Estimated by a model fitted to DFT

compound; theory; remark; W_sep [J/m2]
cubic Laves phase YPt2 (110) on a C-type gadolinium oxide (110) substrate; ML-estimated r²SCAN+rVV10; this method failed a lab check: work of separation; 1.74
Cmcm CaAg(001) on Fm-3m Ag(100); ML-estimated r²SCAN+rVV10; -; 1.95
hexagonal technetium (10-11) on a marcasite-type copper diselenide (010) substrate; ML-estimated r²SCAN+rVV10; -; 3.08
face-centered cubic nickel (111) on an α-Ga (100) substrate; ML-estimated r²SCAN+rVV10; -; 3.43
Pm-3m ThRh3(110) on P21/m Bi2In4S9(001); ML-estimated r²SCAN+rVV10; this method failed a lab check: work of separation; 2.79
tetragonal platinum(II) sulfide (110) on a rock-salt magnesium oxide (100) substrate; ML-estimated r²SCAN+rVV10; -; 0.64
cubic TaIr3 (100) on a fluorite-type nickel disilicide (110) substrate; ML-estimated r²SCAN+rVV10; -; 4.57
Pnma GeS(100) on I4/mcm RbN3(001); ML-estimated r²SCAN+rVV10; -; 0.22
Fm-3m Ag(110) on P213 CoSi(110); ML-estimated r²SCAN+rVV10; -; 2.09
fcc platinum (111) on a tetragonal SrCu2O2 (100) substrate; ML-estimated r²SCAN+rVV10; this method failed a lab check: work of separation; 1.83
tetragonal Nb5Ge3 (110) on a CrB-type nickel monoboride (010) substrate; ML-estimated r²SCAN+rVV10; -; 3.41
cubic Mo3Ga (100) on a hexagonal vanadium phosphide (10-10) substrate; ML-estimated r²SCAN+rVV10; -; 3.79
L12 ScRh3 (100) on a cubic TmMg (110) substrate; ML-estimated r²SCAN+rVV10; -; 4.32
cubic ZrMo2 (110) on a rock-salt potassium fluoride (100) substrate; ML-estimated r²SCAN+rVV10; this method failed a lab check: work of separation; 0.68
Fm-3m LaH2(111) on Pbcn Mo2C(010); ML-estimated r²SCAN+rVV10; -; 2.81
α-Ta (110) on a Mn5Si3-type Y5Si3 (0001) substrate; ML-estimated r²SCAN+rVV10; -; 3.21